Estimates, from a fitted model

# ML-estimated band gap [electron-volts]; ML-estimated bulk modulus B [gigapascals]; ML-estimated average volume per atom [Å³/atom]; ML-estimated Debye temperature θ_D [K]
Li2Sc2GeS6: 2.6, 46.5, 20.1, 350
Ag3NbS4: 2.4, 25.6, 25.1, 180
Ag2CdHg3Ga2Se8: 0.9, 49.2, 26.2, 170
Ag2HgGeTe4: 0.39, 42.4, 30.8, 150
Sn0.7Ge0.3Se: 0.9, 35.7, 25.7, 190
La0.7Sm0.3ClO: 5.0, 81, 18.95, 310
Na3WO4F: 5.1, 43.2, 14.62, 320
YFe2BiO6: 1.8, 148, 12.02, 420
Cs2LiPO4: 6.5, 36.5, 17.49, 250
InCo3(OH)6Cl3: 3.2, 44.1, 12.07, 340
KGeBi3O7: 3.1, 55, 16.02, 260
Sb1.41P1.59S2: 1.8, 21.8, 24.0, 200
CaMg2HgO4: 3.5, 117, 12.21, 410
TiMnIn2Se5S: 0.9, 40.3, 24.1, 200
Li2CdGe2Se6: 2.3, 31.0, 24.7, 210
AsSe6I0.75S0.25F6: 2.1, 13.9, 22.8, 150
ScBi0.1Ni2Sb0.9O6: 2.8, 190, 10.79, 550
BaMgGeS4: 3.5, 35.5, 25.3, 260
Y8As2S15: 2.3, 67, 22.1, 320
Dy2.2Ho0.8Al0.5SiS7: 2.6, 76, 20.9, 310
Ba3CaCd3Sb3Br5: 1.5, 29.9, 32.5, 170
Se0.1Te0.9: 0.47, 20.3, 32.7, 150
Pr2As2Se7Cl2: 1.6, 29.6, 27.0, 190
ScCu0.18Rb0.82Ca0.03O2: 3.6, 91, 15.61, 400